Machine-learning estimates, not calculations

Compound	Space group	Case	Theory	Result
Y2O3	Ia-3	interstitial Cu diffusion, bixbyite, charge +2	estimated r2SCAN	long-range migration barrier 0.89 eV
HfSiO4	-	P atom at an interstitial site in the +1 charge state, zircon-type	estimated r2SCAN	long-range migration barrier 0.95 eV
Al2O3	-	Lu on interstitial sites in the +1 charge state, corundum	estimated r2SCAN	migration barrier 2.35 eV
TiO2	-	interstitial Fe atom carrying total charge +4, rutile	ML-estimated HSE06	migration energy 1.42 eV
SiC	-	P on interstitial sites in charge state 0, 4H	surrogate r2SCAN	diffusion barrier 1.59 eV
YOF	R-3m	migration of interstitial Na, rhombohedral, charge +1	estimated r2SCAN	migration enthalpy 1.75 eV
cuprite Cu2O	-	interstitial Co atoms in the +2 charge state	estimated r2SCAN	migration barrier 0.53 eV
rutile GeO2	-	In interstitial, q = +3	estimated HSE06	energy barrier for diffusion (excluding formation) 0.68 eV